Surrogate-model predictions

surrogate HSE06 run on wurtzite AlN, complex of a manganese atom occupying an aluminum site and interstitial nitrogen finished: reaction energy gain for Mn_Al(-1) + N_i(0) → Mn_Al–N_i(-1) = 1.23 eV
surrogate r2SCAN run on zinc-blende ZnTe, substitutional F on the Te sublattice diffusing with a Te vacancy with charge +1 finished: migration barrier = 1.92 eV
ML-r2SCAN run on diamond, interstitially diffusing Ag in the +1 charge state finished: diffusion barrier = 2.33 eV
surrogate HSE06 run on rutile GeO2, N on the O sublattice paired with the S-on-O substitution at nearest-neighbour distance finished: equilibrium binding energy at mid-gap = 0.17 eV
ML-HSE06 run on orthorhombic Si2N2O, V_N-K_i pair finished: binding energy (attraction positive) for v_N(-1) + K_i(-1) → v_N–K_i(-2) = 1.76 eV
ML-HSE06 run on hafnon, HfSiO4, Nb on Hf's site next to Ti on Hf's site finished: energy released by the reaction Nb_Hf(-1) + Ti_Hf(-1) → Nb_Hf–Ti_Hf(-2) = -0.14 eV
ML-estimated HSE06 run on tungstenite (WS2) (P63/mmc), Mg replacing a W atom beside Cl in place of one S atom finished: binding energy (positive if they attract) (Cl_S(+1) + Mg_W(-2) → Cl_S–Mg_W(-1)) = 1.82 eV
ML-HSE06 run on monoclinic HfO2 (P21/c), O interstitial adjacent to interstitial Ni (remark: shallow levels aren't counted) finished: E(0/-1) − E_VBM = 2.89 eV
ML-HSE06 run on fluorite CaF2, vacancy of Ca next to interstitial O (remark: shallow levels aren't counted) finished: distance of the +1/0 level below the conduction band = 8.58 eV
ML-estimated HSE06 run on rhombohedral LaAlO3 (R-3c), Si on the La site next to Sr on the La site finished: binding energy associated with Si_La(-1) + Sr_La(-1) → Si_La–Sr_La(-2) = 0 eV
surrogate HSE06 run on zinc-blende GaAs, chlorine substituting for arsenic next to zinc at a gallium site finished: Fermi-level-dependent binding energy at the valence band's top = 1.01 eV
ML-predicted HSE06 run on zinc-blende GaSb, nearest-neighbour configuration of F substituting for Sb and substitutional Si on the Sb site finished: charge-conserving binding energy for F_Sb(0) + Si_Sb(-1) → F_Sb–Si_Sb(-1) = 0.12 eV
surrogate HSE06 run on zircon-type ZrSiO4, interstitial Cl beside a V_O vacancy (remark: shallow levels aren't counted) finished: transition level below conduction band (-1/-2) = 0.26 eV
estimated HSE06 run on 4H-SiC, F-on-C substitution in the first coordination shell of Al at a site normally held by C (remark: shallow levels aren't counted) finished: +2/+1 charge-state transition energy above the VBM = 1.24 eV
ML-HSE06 run on tetragonal rutile SnO2, complex of magnesium at a tin site and magnesium on the tin site finished: energy lowering upon pairing, Mg_Sn(-2) + Mg_Sn(-1) → Mg_Sn–Mg_Sn(-3) = -0.1 eV
estimated HSE06 run on ceria (CeO2) (Fm-3m), vacancy of O next to interstitial F (remark: shallow levels aren't counted) finished: ε(+2/+1) referenced to the valence band edge = 0.57 eV
estimated HSE06 run on β-Ga2O3, Hf_Ga-Mn_i pair (remark: shallow levels aren't counted) finished: ε(+2/+1) referenced to the valence band edge = 3.14 eV
estimated HSE06 run on 2H-WSe2, first-neighbour pair formed by substitutional Fe on the W site and substitutional Ga on the W site (remark: shallow levels aren't counted) finished: energy of the -1/-2 transition below the conduction band bottom = 0.82 eV
estimated HSE06 run on litharge-type SnO, Re at a site normally held by Sn directly beside substitutional Br on the O site finished: pair binding energy at total charge +3 = -0.57 eV
ML-predicted HSE06 run on 2H-MoS2 (P63/mmc), As_Mo-Mn_Mo complex (remark: shallow levels aren't counted) finished: -1/-2 level below the conduction band minimum = 0.13 eV
surrogate HSE06 run on GaP (F-43m), C_P-V_P pair carrying total charge 0, zinc-blende finished: migration barrier = 2.68 eV
surrogate r2SCAN run on Al2O3 (R-3c), vacancy-mediated arsenic diffusion, corundum, on O's site, paired with a vacancy of O, charge -1 finished: rate-limiting migration barrier = 4.78 eV
surrogate HSE06 run on hexagonal La2O3, complex of an iodine atom occupying an oxygen site and a lithium interstitial (remark: shallow levels aren't counted) finished: ε(+4/+2) referenced to the valence band edge = 0.8 eV
surrogate HSE06 run on diamond cubic Si (Fd-3m), Co replacing a Si atom next to a Na interstitial (remark: shallow levels aren't counted) finished: transition level above valence band (+1/0) = 0.39 eV
ML-predicted HSE06 run on CuAu-type InGaAs2, substitutional Mg on the Ga site directly beside Zn substituting for In, an ordered alloy finished: binding energy (positive if they attract) (Mg_Ga(-1) + Zn_In(-1) → Mg_Ga–Zn_In(-2)) = -0.28 eV
ML-estimated HSE06 run on wurtzite ZnO, S-on-O substitution and substitutional Be on the Zn site on neighbouring sites finished: binding energy (positive if they attract) (Be_Zn(+1) + S_O(0) → Be_Zn–S_O(+1)) = 0.49 eV
ML-r2SCAN run on Y3Al5O12, diffusing Ta interstitials, q = +2, garnet finished: migration barrier = 1.24 eV
surrogate r2SCAN run on GaN, Ta on Ga moving with a neighbouring V_Ga, q = -1, wurtzite finished: kinetic barrier to long-range diffusion = 2.66 eV
ML-estimated r2SCAN run on Ni, As substituting Ni and migrating via a Ni vacancy, fcc finished: migration enthalpy = 1.25 eV
ML-HSE06 run on germanium, As on Ge's site next to interstitial Li (remark: shallow levels aren't counted) finished: thermodynamic +2/0 level above the valence band = 0.56 eV
ML-r2SCAN run on Cu, Hf_Cu-V_Cu pair, fcc finished: activation energy for migration = 0.9 eV
ML-HSE06 run on monoclinic ZrO2, substitutional Mo on the Zr site adjacent to the Hf_Zr substitutional defect finished: binding energy (positive if they attract) (Hf_Zr(0) + Mo_Zr(0) → Hf_Zr–Mo_Zr(0)) = 0.01 eV